Crystal	Symmetry	Case	Theory	Result
Al35Si2P35	P3m1, no. 156	-	ML-r2SCAN meta-GGA	isotope-pure κph at T = 300 K, averaged over directions (BTE, r2SCAN) 43 W/(m K)
CuMgAlTe3	Cc	temperature: 300	ML-r2SCAN meta-GGA	isotope-pure κph at T = 300 K, averaged over directions (BTE, r2SCAN) 7.1 W/(m K)
InSbSeS2	P3m1	at 300 K	ML-r2SCAN meta-GGA	isotope-pure lattice thermal conductivity (LTC) 1.86 W/(m K)
VTe2H2Br2	R-3m, no. 166	temperature: 300	ML-r2SCAN+rVV10	isotope-pure κph at T = 300 K, averaged over directions (BTE, r2SCAN) 4.2 W/(m K)